Estimates for ideal, clean interfaces

{"formula": "Sc3InN(111)/rubidium chloride (100) interface", "xc": "surrogate r²SCAN+rVV10", "remark": "this method failed a lab check: work of separation", "work of separation W_sep [J m-2]": 0.72}
{"formula": "chromium(100)/hexagonal boron nitride (0001) interface", "xc": "surrogate r²SCAN+rVV10", "remark": "this method failed a lab check: work of separation", "work of separation W_sep [J m-2]": 0.38}
{"formula": "Hf3AlN(001)/Ag2SiS3(10-1) interface", "xc": "surrogate r²SCAN+rVV10", "remark": "this method failed a lab check: work of separation", "work of separation W_sep [J m-2]": 2.39}
{"formula": "interface between thallium(0001) and scheelite-structured hafnium germanate (001)", "xc": "surrogate r²SCAN+rVV10", "remark": "this method failed a lab check: a work of adhesion's change between two substrates", "work of separation W_sep [J m-2]": 0.5}
{"formula": "zinc telluride (110)/lutetium stannate (110) interface", "xc": "surrogate r²SCAN+rVV10", "work of separation W_sep [J m-2]": 0.48}
{"formula": "tantalum dioxide (100)/boron arsenide (100) interface", "xc": "surrogate r²SCAN+rVV10", "remark": "this method failed a lab check: work of separation", "work of separation W_sep [J m-2]": 0.74}
{"formula": "SiC2N4(110)/thallium bromide (110) interface", "xc": "surrogate r²SCAN+rVV10", "work of separation W_sep [J m-2]": 0.2}
{"formula": "I4/mmm In(110) on Fm-3m PbSe(100)", "xc": "surrogate r²SCAN+rVV10", "remark": "this method failed a lab check: work of separation", "work of separation W_sep [J m-2]": 0.54}
{"formula": "dititanium oxide (10-10)/hexagonal niobium nitride (10-10) interface", "xc": "surrogate r²SCAN+rVV10", "work of separation W_sep [J m-2]": 4.48}
{"formula": "iron disilicide (010)/indium borate (10-14) interface", "xc": "surrogate r²SCAN+rVV10", "work of separation W_sep [J m-2]": 1.15}
{"formula": "barium hydride bromide (001)/strontium zinc oxide (100) interface", "xc": "surrogate r²SCAN+rVV10", "work of separation W_sep [J m-2]": 0.3}
{"formula": "titanium diantimonide (101)/ThNi2(10-10) interface", "xc": "surrogate r²SCAN+rVV10", "work of separation W_sep [J m-2]": 3.17}
{"formula": "titanium silicon carbide (0001)/zinc cyanamide (110) interface", "xc": "surrogate r²SCAN+rVV10", "remark": "this method failed a lab check: work of separation", "work of separation W_sep [J m-2]": 2.33}
{"formula": "LaCuO3(01-12)/beryllium(0001) interface", "xc": "surrogate r²SCAN+rVV10", "work of separation W_sep [J m-2]": 6.82}
{"formula": "CoSn(10-10)/AlInN2(010) [wurtzite (10-10)] interface", "xc": "surrogate r²SCAN+rVV10", "remark": "this method failed a lab check: work of separation", "work of separation W_sep [J m-2]": 2}
{"formula": "hafnium pentatelluride (021)/Ta3AlC2(0001) interface", "xc": "surrogate r²SCAN+rVV10", "work of separation W_sep [J m-2]": 2.33}
{"formula": "P63/mmc Ti3Al(20-21) on Im-3m Na(111)", "xc": "surrogate r²SCAN+rVV10", "work of separation W_sep [J m-2]": 1.19}
{"formula": "P4/mmm NbRu(110) on P21/m TaSe3(001)", "xc": "surrogate r²SCAN+rVV10", "work of separation W_sep [J m-2]": 2.24}
{"formula": "Ir3Si(101)/TaIr3(100) interface", "xc": "surrogate r²SCAN+rVV10", "work of separation W_sep [J m-2]": 5.99}
{"formula": "technetium(10-10)/diiridium phosphide (110) interface", "xc": "surrogate r²SCAN+rVV10", "work of separation W_sep [J m-2]": 4.32}
{"formula": "lithium triborate (100)/gadolinium aluminate (001) interface", "xc": "surrogate r²SCAN+rVV10", "work of separation W_sep [J m-2]": 2.11}
{"formula": "P213 PtAl(110) on P-6m2 NbN(10-10)", "xc": "surrogate r²SCAN+rVV10", "work of separation W_sep [J m-2]": 2.03}
{"formula": "yttrium monoselenide (100)/Mo3B2(201) interface", "xc": "surrogate r²SCAN+rVV10", "work of separation W_sep [J m-2]": 1.99}
{"formula": "RuGe(100)/Ca2ZnN2(001) interface", "xc": "surrogate r²SCAN+rVV10", "work of separation W_sep [J m-2]": 1.86}
{"formula": "indium phosphate (011)/strontium telluride (100) interface", "xc": "surrogate r²SCAN+rVV10", "work of separation W_sep [J m-2]": 0.78}
{"formula": "platinum dioxide (010)/praseodymium scandate (100) interface", "xc": "surrogate r²SCAN+rVV10", "work of separation W_sep [J m-2]": 2.79}
{"formula": "hexagonal molybdenum ditelluride (0001)/KPrS2(10-14) interface", "xc": "surrogate r²SCAN+rVV10", "work of separation W_sep [J m-2]": 0.32}
{"formula": "silver subfluoride (10-10)/barium zirconate (100) interface", "xc": "surrogate r²SCAN+rVV10", "remark": "this method failed a lab check: work of separation", "work of separation W_sep [J m-2]": 1.45}
{"formula": "gold(111)/beryllium oxide (0001)A interface", "xc": "surrogate r²SCAN+rVV10", "remark": "this method failed a lab check: work of separation", "work of separation W_sep [J m-2]": 0.59}
{"formula": "I4/mcm Mo5Si3(100) on P63/mmc Ho(10-11)", "xc": "surrogate r²SCAN+rVV10", "work of separation W_sep [J m-2]": 3.48}
{"formula": "Co2MnSi(111)/boron arsenide (111)B interface", "xc": "surrogate r²SCAN+rVV10", "remark": "this method failed a lab check: work of separation", "work of separation W_sep [J m-2]": 3.21}
{"formula": "Fm-3m Pd(111) on I-42d CuInSe2(110)", "xc": "surrogate r²SCAN+rVV10", "remark": "this method failed a lab check: work of separation", "work of separation W_sep [J m-2]": 1.78}